film of a-Sm0.9Si0.1O1.55 on GaAs / ML-r2SCAN with hybrid band edges (remark: a learned potential made the glass; this method failed a lab check; 4f levels left out) / CBO (barrier for electrons) 1.90 eV
Fm-3m Co2MnSi(211) on Fd-3m Ge(111) / ML-r2SCAN+rVV10 (remark: this method failed a lab check) / work of separation W_sep 2.89 J/m2
Cu2InBSe4 (space group I-4), Sn on In's site / ML-r2SCAN with HSE06 band edges (remark: further charges may be stable) / (+1/0) charge transition level above the VBM 1.19 eV
Na2Nb4GaCoS10 (space group Cc, no. 9) / ML-r²SCAN / static relative permittivity 15.9
Ir(111) on top of Ti-terminated Ti5Si3(0001) / ML-r2SCAN+rVV10 (remark: this method failed a lab check) / work of separation W_sep 5.09 J/m2
CuBi6O8(SO4)2 (space group P-1), (01-1) surface, from the bulk band edges / ML-HSE / VBM depth below vacuum 7.00 eV
Al0.75Ga0.25As0.4375P0.5625/MgSTe (Te fraction 0.125) grown on GaAs(001) / ML-HSE06 + spin-orbit coupling (remark: this method failed a lab check) / valence-band edge of the first layer above that of the second layer 1.12 eV
C2/m NbSb2(001) on Pm-3m KMnF3(100) / ML-r2SCAN+rVV10 (remark: this method failed a lab check) / work of separation W_sep 1.17 J/m2
amorphous As51Ge13Se36 / ML-r2SCAN+D3 (remark: a learned potential made the glass) / formation energy E_f 0.00 eV atom⁻¹
HI3O8 (space group P21/c, no. 14) / ML-r²SCAN / r2SCAN electronic dielectric constant 4.25
zirconium ruthenium telluride (ZrRuTe) (space group P4/nmm, no. 129) / ML-HSE / predicted energy band gap 0.00 eV
AlPSb (Sb fraction 0.25)/InAlP (In fraction 0.0625) grown on GaSb(110) / ML-HSE06 + spin-orbit coupling (remark: this method failed a lab check) / conduction-band edge of the second layer above that of the first layer -0.07 eV